Learned estimates of DFT results for possibly hypothetical materials (not calculations).

| compound | space group | functional | remark | result |
|---|---|---|---|---|
| Li3NpGe2Se6 | P-1 | ML-r²SCAN | - | E_form -1.06 eV per atom |
| TiAl2 on Si(110) | - | ML-r²SCAN | - | interface energy E_int 0.88 J m⁻² |
| InP0.375As0.625/Mg0.125Cd0.875Se heterojunction, (110) orientation, at the in-plane lattice constant of InP | - | ML-HSE06 + spin-orbit coupling | this method failed a lab check | valence band offset Ev(first layer) − Ev(second layer) 0.79 eV |
| LaVN3 | P1 | ML-r²SCAN | - | static εr 28.6 |
| 3C-SiC(110) with a LaSi overlayer | - | ML-r²SCAN | - | interface energy E_int 1.94 J m⁻² |
| Al(111) bonded to β-NaFeO2-type LiGaO2(100) | - | ML-r2SCAN+rVV10 with HSE06 band edges | - | Schottky barrier height for electrons 1.03 eV |
| monolayer α-In2Se3 (octahedral In down) on a Ru(10-11) electrode | - | ML-r2SCAN+rVV10 with HSE06 band edges | this method failed a lab check | Schottky barrier height for electrons -0.09 eV |
| hexagonal Zr(10-10)/cubic CaS(100) interface | - | ML-r2SCAN+rVV10 with HSE06 band edges | this method failed a lab check | Schottky barrier height for electrons 0.36 eV |
| ordered Cs0.5Na1.5CaH3Cl | P-31m | ML-r²SCAN | - | hole mass 1.64 m_0 |
| (102) CoAuZn6 surface | P4/mmm | ML-r²SCAN | - | surface energy σ 1.10 J m⁻² |
| Ca4MgCd3BiSb3I4 | P21 | ML-r2SCAN+rVV10 | - | G 14.9 GPa |
| Sr2ScSbN4 | P2/c | ML-r2SCAN+rVV10 | - | G 91 GPa |